None of the values below was calculated or measured; each is a machine-learned estimate of what the named method would yield. Some random noise has been added.

When one Cu atom in an interstitial position at the interface of HfAl3 on Ge (110) (remark: an idealized interface) is treated with ML-r2SCAN meta-GGA, the segregation energy per atom (most stable interface position minus a position inside the semiconductor) is -1.7 eV.
Based on ML-HSE06 hybrid DFT, the binding energy (positive if they attract) (between neutral defects) for the F-Ta pair (F_Si–Ta_Si) in zinc-blende SiGe (F-43m, ordered alloy phase) is estimated at 1.8 eV.
When the Pd (001)/rock salt-structured NbN (001) junction incorporating a sheet density of 9.3e14 H atoms per cm² (remark: this method has passed no lab check, and failed one on pairs that react) is treated with ML-r2SCAN+rVV10, the relaxed work of separation is about 1.9 J/m^2.
[ML-r2SCAN meta-GGA] The segregation energy (energy change on moving the dopant from inside the semiconductor to its most stable interface site) for B on a host lattice site at the interface of TiSi on SiGe (110) (remark: an idealized interface) is -1.12 eV.
Density functional theory with ML-HSE06 hybrid DFT puts the binding energy (positive if they attract) (between neutral defects) for a substitutional barium dopant complexed with the tungsten interstitial (Ba_Si–Wᵢ) in Si-I at 2.4 eV.
ML-r2SCAN meta-GGA segregation energy (best interface site versus semiconductor bulk, negative values favour pile-up) for an extra Na atom between lattice sites at the interface that Ge (001) forms with Lu2O3 (remark: an idealized interface; a learned potential made the glass): -1.6 eV.
ML-HSE06 hybrid DFT predicts the binding energy of the complex (energy released on pairing) for neutral defects for chlorine on a lattice site neighboring tin on a lattice site in diamond cubic silicon to be 0.9 eV.
The ML-r2SCAN meta-GGA number for the minimum segregation energy (interface minus semiconductor interior, at the most favourable site) of the Mn interstitial at the Ge (001) face beneath a layer of PdIn (remark: an idealized interface) is -2.0 eV.
If ML-HSE06 hybrid DFT is used for Te on O's site next to interstitial S in MgO (Fm-3m), the resulting binding energy E_b (neutral defects, > 0 is attractive) is 0.6 eV.
For W (110) in contact with orthorhombic perovskite-structured LaScO3 (100) across an interface containing 0.25 ML of Mg (remark: not checked against measurements), we find the ML-r2SCAN meta-GGA relaxed work of separation (impurity left on the energetically preferred surface) to be 0.8 J/m^2.
The predicted dopant segregation energy (best interface site relative to the semiconductor interior, negative if the interface is preferred) for B on the Si sublattice at the Si (001) face beneath a layer of NiAs2 (remark: an idealized interface), using ML-r2SCAN meta-GGA, is -0.55 eV.
